## YAu/GaN(0001) contact
ML-r²SCAN results
interface energy: 0.63 J/m²

## Nb$_{3}$Os/Ge(111) contact
ML-r²SCAN results
interface energy: 0.66 J/m²

## junction between BaSnO$_{3}$ and Ca$_{0.5}$Pb$_{0.5}$Zr$_{0.5}$Hf$_{0.5}$O$_{3}$ grown on KTaO$_{3}$(001)
an ML model of a dielectric-dependent hybrid + SOC results
remark: this method failed a lab check
electron barrier from the first layer into the second: 2.56 eV

## glassy Ga–Bi–Te (25 at.% Ga, 14 at.% Bi and 61 at.% Te)
ML-r²SCAN with HSE06's shift results
remark: a learned potential made the glass; this method failed a lab check
estimated Tauc gap: 0.85 eV